Learned estimates of DFT results for materials that may not exist (not first-principles results).

PuHfS$_4$ (space group C2/m) / ML-r2SCAN+rVV10 / electron DOS mass m$_{de}$: 8.5 mₑ
RbAu(NO$_3$)$_4$ (space group C2) / ML-DFT-HSE06 / index of refraction (n): 1.577
Rh$_3$Pt$_4$Ge (space group I4/mmm) / ML-DFT-r2SCAN / cohesive energy with SOC: 5.13 eV/atom
Ag$_5$Mn$_2$ (space group C2/c) / ML-DFT-r2SCAN / 633 nm reflectance: 70.8 %
Mg$_2$Sn(111)/CuInS$_2$(101) interface / ML-r2SCAN+rVV10 / interface dipole: -1.70 eV
CuRu2(V2O7)2 (space group P-1) / ML-DFT-r2SCAN / phonon free energy at 1000 K: -203 meV per atom
CaBi$_6$S$_4$ (space group P$\bar{3}$m1) / ML-DFT-r2SCAN / ε$_2$ at 0.75 eV excluding the intraband (Drude) term: 12.5
CoZr$_{32}$Te$_{31}$ (space group Cm) / ML-DFT-r2SCAN / volume magnetization μ$_{0M}$: 0.007 T